Estimates, from a fitted model

# ML-estimated band gap [eV]; ML-estimated characteristic Debye temperature [K]; ML-estimated temperature of fusion [K]
AgTl$_{0.17}$Sb$_{0.83}$S$_{2}$ (#225) | 1.60 170 821
PRhS | 1.38 500 1758
BiCuOS0.3Se0.7 | 0.86 250 1211
AsPPt0.94Au0.06 | 0.48 390 1540
RbLiAs2O4 | 4.11 250 809
Rb$_{0.99}$K$_{0.01}$HoS$_{2}$ | 3.89 270 1879
NaLa2PO6 | 5.70 440 1845
HgZnGeS$_{4}$ | 2.59 240 1127